Estimates, from a fitted model

For each compound: ML-estimated band gap energy [eV]; ML-estimated thermal conductivity κ [W/m·K]; ML-estimated Debye temperature [K]; ML-estimated modulus of compression [GPa]
Cs$_2$CoTe$_2$ = 1.9 0.73 110 15
Ga$_{0.29}$In$_{1.71}$Se$_3$ = 1.9 1.03 190 34
Cu2Zn0.5Cd0.5SnS4 = 1.4 2.80 290 69
Ce$_3$AlS$_6$ = 2.0 1.29 290 69
CsPrGeS$_4$ = 3.3 0.88 200 24
K$_{0.2}$Rb$_{1.8}$Ti$_2$O$_5$ = 3.8 1.72 350 62
Li$_3$CoAs$_2$ = 0.56 2.86 330 48
CdGe4N8H6 = 3.6 4.58 400 54
LiEuF4 = 5.0 3.55 360 73
SrScGa3CuS6 = 2.0 1.05 300 56
P$_2$ZnC$_4$O$_8$ = 5.4 3.01 330 29
Na$_{0.47}$K$_{0.03}$GePb$_{1.75}$S$_4$ = 2.1 0.62 190 32
GeS$_{0.4}$Se$_{0.6}$ = 1.3 1.39 240 38
Pt$_{0.4}$S$_{0.6}$Te$_2$ = 0.49 1.31 180 38
Cu$_{1.97}$Zn$_{0.98}$Ge$_{0.0828}$Sn$_{0.0072}$Si$_{0.93}$Se$_4$ = 2.0 1.93 270 73
K$_3$P$_{0.03}$As$_{0.97}$ = 0.9 1.08 190 15
Nd$_2$O$_{2.75}$Se$_{0.25}$ = 4.0 3.48 370 130
Br$_6$Mo$_3$O$_7$Te = 1.8 1.23 180 21
C$_{0.1}$N$_{0.9}$ = 5.3 2.84 220 9
K$_3$NaGe$_3$Se$_8$ = 2.3 0.75 170 17
K2CeP2 (P-3m1) = 1.1 2.22 240 32
HMg$_2$N = 2.7 8.3 700 79
Cd0.12Ga0.88Sb0.8Te0.2 = 0.8 4.21 240 54
ZnHN$_2$ = 3.6 5.4 340 42